- Be2Ge2N2O3 (space group P21): ML-HSE06 hybrid DFT predicted bandgap 5.06 eV